Rough figures, taken from calculations and perturbed at random

wurtzite aluminium nitride (P63mc), B(Al)–Be(Al) complex by approximate HSE06 => transition level ε(0/1-) measured down from the CBM 4 eV
quartz (silicon(IV) oxide) (P3221), Al(Si)–Al(Si) complex by approximate HSE06 => transition level ε(1+/0) measured down from the CBM 7.56 eV